A fitted model's guesses.

- NiO(100) with a MgF₂(100) overlayer: ML-r²SCAN+rVV10 (remark: this method failed a lab check) W_sep 0.82 J/m2
- Tl₂V₃Br₈ (space group C2/m), temperature: 300 K: ML-r²SCAN+U+rVV10 κ_L (isotopically pure) 0.84 W/(m·K)